Task: estimate the ML-r²SCAN result for MgZrWO<sub>6</sub> (P4<sub>2</sub>nm, no. 102).
Answer: effective mass of electrons 2.2 m_0